Estimated by a model fitted to DFT

fluorite-type PtIn2(110) deposited on β-BeO2H2(001) by estimated r2SCAN+rVV10 (remark: this method failed a lab check: work of separation) => work of separation 0.43 J/m²
tetragonal ZnGa2Se4(001) deposited on rock-salt KF(100) by estimated r2SCAN+rVV10 => work of separation 0.63 J/m²
bcc Cs(110) deposited on cubic La(100) by estimated r2SCAN+rVV10 => work of separation 0.37 J/m²
CsCl-type TbZn(110) deposited on cubic PtSn2(111) by estimated r2SCAN+rVV10 => work of separation 1.83 J/m²
Pm-3m Ni3Si(110) on Cmcm LaRh(010) by estimated r2SCAN+rVV10 => work of separation 2.93 J/m²
Fddd TiSi2(010) on F-43m InP(111)B by estimated r2SCAN+rVV10 (remark: this method failed a lab check: work of separation) => work of separation 1.76 J/m²
cubic SrPd2(111) deposited on pyrite-type PdSb2(100) by estimated r2SCAN+rVV10 => work of separation 1.93 J/m²
L12 VRh3(111) deposited on orthorhombic GdAlO3(110) by estimated r2SCAN+rVV10 (remark: this method failed a lab check: work of separation) => work of separation 1.54 J/m²